ML-r²SCAN+rVV10 gives monoclinic Ag₂CeYSe₄ [C2/m, monoclinic] an electron effective mass of 3 electron masses.
ML-r2SCAN gives InAs2F11 [Ibam] an electron effective mass of 1.1 electron masses.
ML-r²SCAN+rVV10 predicts that cubic ordered Sn₀.₅Ge₀.₅Te₀.₇₅Se₀.₂₅ [Pn-3, cubic] has an electron effective mass of 0.3 electron masses.
ML-r²SCAN+U predicts that Ca6ZnMnO8 [P4/mmm] has an electron effective mass of 0.4 electron masses.
ML-HSE06 with spin-orbit coupling where it matters gives Ba3CaRuO6 [R-3c] (carriers: electrons) an electron effective mass of 5 electron masses.
ML-r2SCAN gives trigonal ordered Ba₀.₅Ca₀.₅Zn₀.₅Cd₀.₅TeS [P3m1, trigonal] an electron effective mass of 0.3 electron masses.
ML-r²SCAN+rVV10 gives monoclinic KErAg₄SnCl₁₀ [C2, monoclinic] an electron effective mass of 0.9 electron masses.
ML-r²SCAN+U predicts that orthorhombic disodium ditungstate (Na₂W₂O₇) [Pmna, orthorhombic] has an electron effective mass of 1.0 electron masses.